Approximate values: calculated results with some random noise added.

We report the approximate r²SCAN+rVV10 with HSE06 band edges n-type Schottky barrier for NiAl(110) on Ga2O3(010) (β-gallia structure) as about 0.37 eV.
Here the ΔG_seg (bulk → GB) for the Co(Bi) alloy at 850 K is given by approximate r2SCAN meta-GGA as about -1.49 eV.
This section concerns a La dopant on a Hf site (La_Hf) in monoclinic hafnium oxide (remark: the host may rearrange around La_Hf(+1); the host may rearrange around La_Hf(+2)), whose (+1/+2) thermodynamic transition level above the valence band edge in approximate HSE06 hybrid DFT is about 0.33 eV.
Using approximate HSE06 hybrid DFT, we find that the pairing energy for F_S (q = 0) + N_S (q = -1) → (F_S-N_S) (q = -1) (positive = bound) for a F dopant on a S site adjacent to a N dopant on a S site (F_S–N_S) in 2H-molybdenum disulfide (P6₃/mmc, #194) is 0.60 eV.
Based on approximate r2SCAN meta-GGA, the vacancy formation energy for Ag migration by the vacancy mechanism in Pt (Fm-3m, fcc, on Pt's site, paired with a vacancy of Pt) is estimated at 0.70 eV.
With the approximate r2SCAN meta-GGA functional, the upper-bound migration barrier for 3D percolation for Au migration by the interstitial mechanism in La2O3 (P-3m1, hexagonal, charge -1) (remark: In r2SCAN a form with the displaced host atom further from the guest, or the host further rearranged, lies up to 0.2 eV below the lowest compact form) works out to 2.16 eV.
Approximate HSE06 hybrid DFT | a N dopant on an As site adjacent to Li in an interstitial position (N_As–Liᵢ) in zinc-blende gallium arsenide (F4̄3m, #216) | pairing energy for neutral pair from neutral constituents (positive = bound) | about -0.50 eV
Property: lowest obtained energy ΔE_min at 3.61 Å defect spacing and charge -1, measured from the closest-pair configuration; system: a B dopant on a Si site adjacent to a vacant C site (B_Si–Va_C) in 4H-silicon carbide; approximate r2SCAN meta-GGA value: 1.09 eV.
The approximate r2SCAN meta-GGA data give the lowest obtained energy ΔE_min at 4.5 Å defect spacing and charge 0, measured from the closest-pair configuration for a C dopant on a Ga site adjacent to a Ca dopant on a Ga site (C_Ga–Ca_Ga) in wurtzite gallium nitride (P6₃mc, #186) as 1.59 eV.
For the InAs/AlAs₁₋ₓSbₓ (x = 0.5625) interface, pseudomorphic on GaSb(001), the approximate HSE06 with spin–orbit coupling band offset CBM(AlAs₀.₄₃₇₅Sb₀.₅₆₂₅) − CBM(InAs) is about 1.37 eV.
For a system consisting of migration of the Zr interstitial in α-quartz silica (P3₂21, #154, charge state +2, unpaired electrons: 2), the approximate r2SCAN meta-GGA upper-bound migration barrier for 3D percolation is 1.90 eV.
The approximate r2SCAN meta-GGA data give the (0/+1) thermodynamic transition level above the valence band edge for a monovacancy (Va_C) in diamond (carbon) as about 0.56 eV.
For a vertical YOBr/ZrSSe heterostructure of monolayers, the band offset CBM(YOBr) − CBM(ZrSSe) expected from approximate r²SCAN+rVV10 with HSE06 band edges is about 2.49 eV.
Evaluating the pairing energy for neutral pair from neutral constituents (positive = bound) for a vacancy of Se next to a vacancy of Se in 2H-WSe2 (P63/mmc) with approximate HSE06 hybrid DFT gives about 0.58 eV.
